Surrogate-model predictions

tetragonal barium trisulfide (101) deposited on cubic indium phosphide (111)A / ML-predicted r2SCAN+rVV10 / work of separation: 0.54 J m⁻²
Cu3Au-type HfIr3(100) deposited on tetragonal TaRu(111) / ML-predicted r2SCAN+rVV10 / work of separation: 5.89 J m⁻²
cubic Laves phase PrMg2(110) deposited on monoclinic copper germanium sulfide (010) / ML-predicted r2SCAN+rVV10 (remark: this method failed a lab check: work of separation) / work of separation: 2.26 J m⁻²
tetragonal Cr5B3(112) deposited on trigonal lanthanum oxyselenide (01-11) / ML-predicted r2SCAN+rVV10 (remark: this method failed a lab check: work of separation) / work of separation: 1.85 J m⁻²
P4/mmm MnPd(110) on I41/amd YPO4(100) / ML-predicted r2SCAN+rVV10 (remark: this method failed a lab check: work of separation) / work of separation: 0.79 J m⁻²
cubic potassium zinc fluoride (100) deposited on monoclinic Ba2ZnO3(001) / ML-predicted r2SCAN+rVV10 / work of separation: 1.46 J m⁻²
P-Ti3AlC(100) deposited on cubic lead sulfide (110) / ML-predicted r2SCAN+rVV10 (remark: this method failed a lab check: work of separation) / work of separation: 1.89 J m⁻²
cubic ZrIr3(110) deposited on orthorhombic platinum dioxide (010) / ML-predicted r2SCAN+rVV10 (remark: this method failed a lab check: work of separation) / work of separation: 4 J m⁻²
tetragonal Y2BiO2(101) deposited on cubic iron(100) / ML-predicted r2SCAN+rVV10 / work of separation: 1.56 J m⁻²
rhombohedral cadmium cyanamide (01-12) deposited on orthorhombic bismuth tantalate (010) / ML-predicted r2SCAN+rVV10 / work of separation: 0.33 J m⁻²
CrB-type nickel monoboride (010) deposited on cubic zirconium nitride (100) / ML-predicted r2SCAN+rVV10 / work of separation: 2.37 J m⁻²
NaCl-type potassium hydride (110) deposited on orthorhombic lanthanum lutetium oxide (100) / ML-predicted r2SCAN+rVV10 / work of separation: 0.78 J m⁻²
ζ-Fe2N-type ditungsten carbide (010) deposited on tetragonal calcium molybdate (101) / ML-predicted r2SCAN+rVV10 (remark: this method failed a lab check: work of separation) / work of separation: 1.47 J m⁻²
P4/nmm Ta2Se(001) on I4/mcm CsN3(101) / ML-predicted r2SCAN+rVV10 (remark: this method failed a lab check: work of separation) / work of separation: 0.25 J m⁻²
cubic yttrium dodecaboride (100) deposited on tetragonal tungsten disilicide (001) / ML-predicted r2SCAN+rVV10 / work of separation: 3.36 J m⁻²
trirutile zinc antimonate (100) deposited on orthorhombic magnesium orthosilicate (100) / ML-predicted r2SCAN+rVV10 / work of separation: 1.75 J m⁻²